Estimates for ideal, clean interfaces

formula, method, remark, work of separation [J/m2]
ZrN(100) grown on Na2S(111), estimated r2SCAN+rVV10, this method failed a lab check: work of separation, 0.48
Ru(10-10) grown on Pd2B(101), estimated r2SCAN+rVV10, -, 4.22
BaCu2S2(001) grown on BaAgP(0001), estimated r2SCAN+rVV10, -, 0.86
Ru(10-11) grown on NdCd(110), estimated r2SCAN+rVV10, -, 3.7
NiGe(011) grown on Na2Se(111), estimated r2SCAN+rVV10, this method failed a lab check: work of separation, 0.49
YB12(111) grown on CaO2H2(0001), estimated r2SCAN+rVV10, this method failed a lab check: work of separation, 0.36
Pm-3m PdCu3(110) on Cmc21 Ge2ON2(110), estimated r2SCAN+rVV10, this method failed a lab check: work of separation, 2.01
LiPd(10-11) grown on W2C(101), estimated r2SCAN+rVV10, -, 3.29
ScAl3(111) grown on Ba3V2O8(0001), estimated r2SCAN+rVV10, this method failed a lab check: work of separation, 0.69
Ta(110) on top of Si3N4(0001) (β-silicon nitride structure), estimated r2SCAN+rVV10, this method failed its lab check, 3.6
PdGe(101) grown on CoSn(10-10), estimated r2SCAN+rVV10, -, 2.65
Zn(0001) grown on LiGa(110), estimated r2SCAN+rVV10, -, 1.36
LaH2(111) grown on CaZnF4(001), estimated r2SCAN+rVV10, this method failed a lab check: work of separation, 0.94
Os(0001) on top of AlN(11−20) (wurtzite structure), estimated r2SCAN+rVV10, this method failed its lab check, 2.27
CoSi(110) grown on Th(111), estimated r2SCAN+rVV10, -, 3.38
LaGa2(0001) grown on Os(0001), estimated r2SCAN+rVV10, -, 3.7
MoP2(010) grown on Nb5Se4(100), estimated r2SCAN+rVV10, -, 0.63
Pnnm CuSe2(010) on R-3m CdCl2(0001), estimated r2SCAN+rVV10, this method failed a lab check: work of separation, 0.19
Co(0001) on top of IrO2(100) (rutile structure), estimated r2SCAN+rVV10, "this method has passed no lab check, and failed one on pairs that react", 3.2
cubic TaN(100) grown on Rb2Te(111), estimated r2SCAN+rVV10, this method failed a lab check: work of separation, 0.26
Ni(100) grown on hexagonal CdS(10-10), estimated r2SCAN+rVV10, this method failed a lab check: work of separation, 1.82
zinc-blende BN(110) grown on NaH(100), estimated r2SCAN+rVV10, -, 0.52
Ge(110) grown on InP(100), estimated r2SCAN+rVV10, -, 1.92
Hf(0001) on TiSi2(010) (C49 structure), estimated r2SCAN+rVV10, "this method has passed no lab check, and failed one on pairs that react", 3.9
Ag(111) grown on SrSn(111), estimated r2SCAN+rVV10, -, 1.38
YGe(111) grown on trigonal La2O3(0001), estimated r2SCAN+rVV10, this method failed a lab check: work of separation, 1.34
ThTe(100) grown on PrCd(111), estimated r2SCAN+rVV10, -, 2.21
P63mc CdSe(10-10) on R3m Sb2TeSe2(0001), estimated r2SCAN+rVV10, -, 0.33
Mg(10-10) grown on Pt2Te3(0001), estimated r2SCAN+rVV10, -, 0.83
ThTe(100) grown on CaZrO3(001), estimated r2SCAN+rVV10, this method failed a lab check: work of separation, 2.09
Nb2AlC(0001) grown on Y2C(0001), estimated r2SCAN+rVV10, -, 3.07
I4/mmm WSi2(001) on Pnma SrNbO3(010), estimated r2SCAN+rVV10, -, 2.2